A fitted model's guesses for real and hypothetical materials:

We ran ML-r2SCAN+rVV10 on YOI (P4/nmm, tetragonal) and found that its bulk modulus K is 36.4 GPa.
We ran ML-r2SCAN on Mo in dilute solid solution in Pd (Fm-3m, cubic) and found that its impurity solution energy relative to its pure element is -0.71 eV.
When amorphous Zr79La21 oxynitride with 66% N is calculated with ML-r2SCAN+rVV10 (remark: a learned potential made the glass), the formation energy per atom (E_form) is -2.35 eV per atom.
When SnSc2S (R-3m, rhombohedral) is calculated with ML-r2SCAN+rVV10, the predicted band gap is 0.00 eV.
When a Ba2HfS4(110) [I4/mmm]/AlInAs2(100) [P-4m2] [zincblende (110)] stack, lattice match 4 is calculated with ML-r2SCAN+rVV10 (remark: this method failed a lab check), the work of separation per unit area is 0.85 J m⁻².
We ran ML-r2SCAN+rVV10 on SnGe2I6 (Fdd2, orthorhombic) and found that its formation energy is -0.36 eV per atom.
When Cu(111)/monolayer ZrSe3 is calculated with ML-r2SCAN+rVV10, the work of separation without relaxation is 1.52 J m⁻².
We ran ML-HSE06 with spin–orbit coupling on AlAs0.5Sb0.5/In0.5Al0.5As0.4375P0.5625 on GaAs(001) (remark: this method failed a lab check) and found that its conduction band offset of In0.5Al0.5As0.4375P0.5625 with respect to AlAs0.5Sb0.5 is 0.15 eV.
When a-Si–La–O (26.7 at.% Si, 8 at.% La and 65.3 at.% O) is calculated with ML-r2SCAN (remark: a learned potential made the glass), the formation energy per atom (ΔEf) is -3.10 eV per atom.
We ran ML-r2SCAN+rVV10 on the (01-15) V4Sr3Ba3Se8S8 surface (R-3m, rhombohedral) and found that its surface energy γ is 0.44 J m⁻².
We ran ML-r2SCAN on MoLa2O5 (I41md, tetragonal) and found that its CBM effective mass is 3.5 m₀.
We ran ML-SCAN on Sr2GeO3 (P-1) and found that its formation energy is -2.53 eV per atom.
When the (0001) surface of Cu3Ta7O19 (P63/m) (from the bulk band edges) is calculated with ML-HSE06, the IP is 7.72 eV.
When zirconium in ruthenium at 600 K is calculated with ML-r2SCAN, the segregation free energy at grain boundaries (ΔF_seg) is -0.64 eV.
We ran ML-r2SCAN+rVV10 on a-Hf–Al–La–O (24.3 at.% Hf, 7 at.% Al, 3.9 at.% La and 64.9 at.% O) (remark: a learned potential made the glass) and found that its tensile modulus is 139 GPa.
We ran ML-r2SCAN+rVV10 on an InGaSb2(100) [P-4m2] [zincblende (110)]/BaF2(111) [Fm-3m] stack, lattice match 3 (remark: this method failed a lab check) and found that its work of separation per unit area is 0.39 J m⁻².
When the (100) surface of Al2PuN3 (Cmc21) is calculated with ML-r2SCAN, the IP is 3.26 eV.
When AgLa2CsSe4 (C2/m, monoclinic) is calculated with ML-HSE06 with spin–orbit coupling, the hole effective mass mh* is 0.94 m₀.
When a ThOTe(001) [P4/nmm]/ZnGa2O4(100) [Fd-3m] heterostructure is calculated with ML-r2SCAN+rVV10 with HSE06 band edges, the valence band offset of ThOTe with respect to ZnGa2O4 is 3.59 eV.
We ran ML-r2SCAN+rVV10 on a-BSe9 (remark: a learned potential made the glass) and found that its formation energy per atom (E_form) is -0.02 eV per atom.
We ran ML-r2SCAN+rVV10 on MgSi2O4·4H2O (P3121, trigonal) and found that its CBM effective mass is 0.51 m₀.
When the (010) PaRb3Se4 surface (Cmmm, orthorhombic) is calculated with ML-r2SCAN+rVV10, the IP is 3.64 eV.
When C2/m CuAl(001) on P63/mmc InSe(0001) is calculated with ML-r2SCAN+rVV10 with HSE06 band edges (remark: this method failed a lab check), the Schottky barrier to the conduction band is -0.16 eV.
When F-43m GaSb(110) on Fm-3m NiO(100) is calculated with ML-r2SCAN+rVV10 (remark: this method failed a lab check), the work of separation per unit area is 0.59 J m⁻².
When the (10-1) Zn2CdSi2SnAs6 surface (C2, monoclinic) is calculated with ML-r2SCAN+rVV10, the surface energy γ is 0.83 J m⁻².
We ran ML-r2SCAN on a-Zn–Sn–Zr–In–O (23.3 at.% Zn, 11.2 at.% Sn, 3.7 at.% Zr, 3.3 at.% In and 58.3 at.% O) (remark: a learned potential made the glass) and found that its dielectric constant κ (static) is 15.4.
When Li30Mg3Sb2Pd25 (F-43m, cubic) is calculated with ML-r2SCAN, the plasma energy ħω_p is 3.75 eV.
We ran ML-r2SCAN on V2AgSe4 (Cm, monoclinic) and found that its predicted band gap is 0.00 eV.
When SiO2/HfO2 (amorphous, oxide dipole layer with Dy/Eu = 75/25) is calculated with ML-r2SCAN (remark: a learned potential made the glass; this method failed a lab check; the HfO2 is largely crystalline), the Vt shift is -0.406 V.
When monolayer h-BN on Y(0001) is calculated with ML-r2SCAN+rVV10 with HSE06 band edges (remark: this method failed a lab check), the Schottky barrier to the conduction band is 1.44 eV.
When the (10-17) Mo5Hf2 surface (R-3m, rhombohedral) is calculated with ML-PBEsol, the E_vac − EF is 4.01 eV.
When Co(0001)/monolayer MoS2 is calculated with ML-r2SCAN+rVV10, the work of separation without relaxation is 1.32 J m⁻².